# Neural-network predictions for materials that may not exist

| Crystal | Space group | System | Method | Remark | (0/-) CTL above the VBM [eV] |
|---|---|---|---|---|---|
| stannic fluoride (SnF₄) | I4/mmm | aluminum incorporated on the tin sublattice | ML-HSE | further charges may be stable | 1.84 |
| InO | Pnnm | O vacancy | ML-DD-RSH-CAM | further charges may be stable | 2.45 |
| Ag2Ge4O9 | C2/m | interstitial H | ML-HSE | further charges may be stable | 2.48 |
| AuRhSe₂ (gold rhodium selenide) | R3̄m | antisite rhodium on the selenium sublattice | ML-HSE | further charges may be stable | 0.65 |
| Pb₃Y₄F₁₈ (lead yttrium fluoride) | P4̄2₁c | missing fluorine atom | ML-DD-RSH-CAM | further charges may be stable | 7.24 |
| In₉Ge₂Sb₅Te₃ | Pnma | europium incorporated on the indium sublattice | ML-HSE | further charges may be stable | 0.21 |
| scandium orthoniobate (ScNbO₄) | P2/c | nitrogen incorporated on the oxygen sublattice | ML-HSE | further charges may be stable | 2.07 |
| Ag₆Cl₅F | C2/m | sulfur incorporated on the chlorine sublattice | ML-r2SCAN with HSE06 band edges | further charges may be stable | 0.78 |
| scandium sesquiselenide (Sc₂Se₃) | C2/m | cobalt incorporated on the scandium sublattice | ML-r2SCAN with HSE06 band edges | further charges may be stable | 0.48 |
| AlIn3Ga3BN8 | Cc | N on Ga's site | ML-HSE | further charges may be stable | 2.07 |
| hexagonal β-cuprous thiocyanate | - | silicon incorporated on the nitrogen sublattice | ML-r2SCAN with HSE06 band edges | further charges may be stable | 1.51 |
| K3NbSe4 | Pnma | P on Se's site | ML-DD-RSH-CAM | further charges may be stable | 1.66 |